{"formula": "amorphous Si0.61Sr0.29Mg0.1Ox", "xc": "ML-r2SCAN", "remark": "a learned potential made the glass", "estimated Eg including tail states [eV]": 4.35}
{"formula": "amorphous La62Si34Y4 oxide", "xc": "ML-r2SCAN", "remark": "a learned potential made the glass", "estimated Eg including tail states [eV]": 4.35}
{"formula": "amorphous Te0.75Ge0.19Si0.06", "xc": "ML-HSE06", "remark": "a learned potential made the glass", "estimated electronic gap not counting tail states [eV]": 1.31}
{"formula": "amorphous Al0.63Si0.19Y0.18Ox", "xc": "ML-HSE06", "remark": "a learned potential made the glass", "estimated Eg including tail states [eV]": 5.45}
{"formula": "amorphous Si80Sc13Ti7 oxide", "xc": "ML-HSE06", "remark": "a learned potential made the glass", "estimated Eg including tail states [eV]": 5.07}
{"formula": "amorphous Si8Te92", "xc": "ML-HSE06", "remark": "a learned potential made the glass", "estimated electronic gap not counting tail states [eV]": 1.22}
{"formula": "a-Si33.8Sr1.4O56.4N8.4", "xc": "ML-r2SCAN", "remark": "a learned potential made the glass", "estimated Eg including tail states [eV]": 3.89}
{"formula": "amorphous Si0.62Sr0.38Ox", "xc": "ML-HSE06", "remark": "a learned potential made the glass", "estimated Eg including tail states [eV]": 5.38}
{"formula": "amorphous Se0.84As0.16", "xc": "ML-HSE06", "remark": "a learned potential made the glass", "estimated electronic gap not counting tail states [eV]": 2.16}
{"formula": "amorphous Ge14S50Se36", "xc": "ML-r2SCAN+D3", "remark": "a learned potential made the glass", "estimated electronic gap not counting tail states [eV]": 2.06}
{"formula": "amorphous Mg0.4Si0.38Al0.22Ox", "xc": "ML-HSE06", "remark": "a learned potential made the glass", "estimated Eg including tail states [eV]": 5.32}
{"formula": "amorphous Ga0.49Si0.28Ti0.23Ox", "xc": "ML-HSE06", "remark": "a learned potential made the glass", "estimated Eg including tail states [eV]": 4.49}
{"formula": "amorphous Si54La34Al12 oxynitride with 20% N", "xc": "ML-r2SCAN", "remark": "a learned potential made the glass", "estimated Eg including tail states [eV]": 3.48}
{"formula": "amorphous scandium tantalum oxynitride (Sc0.92Ta0.08O1.42N0.107)", "xc": "ML-HSE06", "remark": "a learned potential made the glass", "estimated Eg including tail states [eV]": 4.31}
{"formula": "amorphous Ge39As6Te55", "xc": "ML-r2SCAN+D3", "remark": "a learned potential made the glass", "estimated electronic gap not counting tail states [eV]": 0.93}
{"formula": "amorphous lanthanum silicon yttrium oxynitride (La0.49Si0.46Y0.05O1.216N0.343)", "xc": "ML-HSE06", "remark": "a learned potential made the glass", "estimated Eg including tail states [eV]": 4.36}
{"formula": "amorphous silicon yttrium tantalum oxynitride (Si0.77Y0.14Ta0.09O1.225N0.5)", "xc": "ML-r2SCAN", "remark": "a learned potential made the glass", "estimated Eg including tail states [eV]": 2.98}
{"formula": "amorphous Si65La28Al7 oxynitride with 31% N", "xc": "ML-r2SCAN", "remark": "a learned potential made the glass", "estimated Eg including tail states [eV]": 3.33}
{"formula": "amorphous Al0.57Si0.24Y0.19Ox", "xc": "ML-r2SCAN", "remark": "a learned potential made the glass", "estimated Eg including tail states [eV]": 4.43}
{"formula": "amorphous titanium scandium oxynitride (Ti0.78Sc0.22O1.398N0.328)", "xc": "ML-HSE06", "remark": "a learned potential made the glass", "estimated Eg including tail states [eV]": 3.13}
{"formula": "amorphous As68Si24La8 oxide", "xc": "ML-HSE06", "remark": "a learned potential made the glass", "estimated Eg including tail states [eV]": 4.85}
{"formula": "amorphous S0.58Ge0.17Sb0.15Te0.1", "xc": "ML-HSE06", "remark": "a learned potential made the glass", "estimated electronic gap not counting tail states [eV]": 2.45}
{"formula": "amorphous S0.32Si0.28Se0.28Ge0.12", "xc": "ML-r2SCAN+D3", "remark": "a learned potential made the glass", "estimated electronic gap not counting tail states [eV]": 2.26}
{"formula": "amorphous Sr0.61Si0.33Sc0.06Ox", "xc": "ML-HSE06", "remark": "a learned potential made the glass", "estimated Eg including tail states [eV]": 4.93}
{"formula": "amorphous Si42Ta30Sr28 oxide", "xc": "ML-r2SCAN", "remark": "a learned potential made the glass", "estimated Eg including tail states [eV]": 4.03}
{"formula": "amorphous As33Te67", "xc": "ML-r2SCAN+D3", "remark": "a learned potential made the glass", "estimated electronic gap not counting tail states [eV]": 0.94}
{"formula": "amorphous Al48Si45Sc7 oxynitride with 15% N", "xc": "ML-HSE06", "remark": "a learned potential made the glass", "estimated Eg including tail states [eV]": 4.62}
{"formula": "amorphous Si83Sc17 oxide", "xc": "ML-r2SCAN", "remark": "a learned potential made the glass", "estimated Eg including tail states [eV]": 4.55}
{"formula": "amorphous Sc0.71Ta0.23Si0.06Ox", "xc": "ML-r2SCAN", "remark": "a learned potential made the glass", "estimated Eg including tail states [eV]": 3.93}
{"formula": "amorphous silicon strontium yttrium oxynitride (Si0.65Sr0.28Y0.07O1.538N0.098)", "xc": "ML-r2SCAN", "remark": "a learned potential made the glass", "estimated Eg including tail states [eV]": 3.94}
{"formula": "amorphous silicon yttrium magnesium oxynitride (Si0.73Y0.22Mg0.05O1.577N0.175)", "xc": "ML-HSE06", "remark": "a learned potential made the glass", "estimated Eg including tail states [eV]": 5.05}
{"formula": "amorphous silicon aluminum titanium oxynitride (Si0.66Al0.26Ti0.08O1.707N0.109)", "xc": "ML-HSE06", "remark": "a learned potential made the glass", "estimated Eg including tail states [eV]": 3.99}